Calculated results with some random noise added

monoclinic HfO₂, S–Sr complex (SO–SrHf)
functional: approximate HSE
E_bind for S_O⁰ + Sr_Hf²⁻ ⇌ (S_O–Sr_Hf)²⁻ (> 0 is attractive): 0.64 eV